Surrogate-model predictions

[ML-estimated r2SCAN+rVV10] film of Fd-3m NdMg2(100) on Fm-3m ZrC(100): W_sep = 1.91 J/m^2
[ML-estimated r2SCAN+rVV10] film of Im-3m V(100) on I4/mmm Dy2O2Te(101) (remark: this method failed a lab check: work of separation): W_sep = 1.96 J/m^2
[ML-estimated r2SCAN+rVV10] film of Fm-3m NaBr(100) on I41/a BaMoO4(001): W_sep = 0.33 J/m^2
[ML-estimated r2SCAN+rVV10] film of P6422 TaSi2(10-10) on Pbam Ru5Si3(010): W_sep = 4.67 J/m^2
[ML-estimated r2SCAN+rVV10] Li(110) on a PdSi(111) (MnP type) substrate (remark: this method has passed no lab check, and failed one on pairs that react): W_sep = 2.34 J/m^2
[ML-estimated r2SCAN+rVV10] film of Pmmn Ag3Sn(001) on P-6m2 WC(11-20): W_sep = 2.39 J/m^2
[ML-estimated r2SCAN+rVV10] film of Pm-3m Ni3Ge(110) on P31c Ge3N4(10-10) (remark: this method failed a lab check: work of separation): W_sep = 3.03 J/m^2
[ML-estimated r2SCAN+rVV10] Ce(111) on a ZrO2(110) (polar orthorhombic hafnia structure) substrate (remark: this method failed a lab check: a work of adhesion's change between two substrates): W_sep = 2.05 J/m^2
[ML-estimated r2SCAN+rVV10] C2/m NbSb2(20-1) on Pm-3m ZrRu(100): W_sep = 3.04 J/m^2
[ML-estimated r2SCAN+rVV10] film of P4132 Nb3Al2C(110) on Fd-3m Gd2Sn2O7(110) (remark: this method failed a lab check: work of separation): W_sep = 2.22 J/m^2
[ML-estimated r2SCAN+rVV10] film of Cmcm HfSi2(021) on F-43m SiGe(110) (remark: this method failed a lab check: work of separation): W_sep = 1.95 J/m^2
[ML-estimated r2SCAN+rVV10] P63/mmc Ru(10-10) on P21/c La2Si2O7(001) (remark: this method failed a lab check: work of separation): W_sep = 1.53 J/m^2
[ML-estimated r2SCAN+rVV10] Pm-3m SrTl(111) on Pbca HfO2(011) (remark: this method failed a lab check: work of separation): W_sep = 1.42 J/m^2
[ML-estimated r2SCAN+rVV10] film of Pm-3m TmTl(110) on Immm Ti3B4(001): W_sep = 2.47 J/m^2
[ML-estimated r2SCAN+rVV10] film of Pm-3m Sc3InN(100) on Fm-3m Pd(111): W_sep = 4.31 J/m^2
[ML-estimated r2SCAN+rVV10] film of I-42d AgGaS2(101) on F-43m ScNiSb(110): W_sep = 1.61 J/m^2